Approximate values from a learned model.

Within ML-HSE, MnLaBaO4 in Pnma is found to have a predicted band gap of 2.93 eV. The V_Nb defect in Nb3NaO8 in Cmcm was studied in ML-HSE (remark: further charges may be stable), where its transition level above valence band (0/-1) equals 1.72 eV. Within ML-r²SCAN, Ta3TiS6 in P6322 is found to have a bulk modulus of 102 GPa. a Cu3Au(111)/CaF2(110) stack was studied in ML-r2SCAN+rVV10 with HSE06 band edges, where its electron barrier equals 4.62 eV. Within ML-r²SCAN, the neutral V_Ti defect in TiHoSi in P4/nmm (Ti-rich) is found to have a formation energy of 2.70 eV. Within ML-HSE, the (010) ZnMg3Se4 surface in Pmn21 (from the bulk band edges) is found to have an ionization potential of 6.88 eV. tin in cobalt at 600 K was studied in ML-r²SCAN, where its free energy of segregation to grain boundaries equals -0.65 eV. FrInN4H8 in P4/n was studied in ML-r2SCAN+rVV10, where its mean electron effective mass equals 0.37 electron masses. the Be3Tl/ZrO2 interface was studied in ML-r²SCAN (remark: a learned potential made the glass; this method failed a lab check), where its effective work function equals 3.64 eV. Within ML-r²SCAN, Sn7Ca2Se16 in R-3 is found to have a static dielectric constant of 16.6. strontium in cobalt at 650 K was studied in ML-r²SCAN, where its free energy of segregation to grain boundaries equals -1.99 eV. the (110) ULiBaNaO7 surface in Ama2 was studied in ML-r²SCAN, where its ionization potential equals 5.38 eV.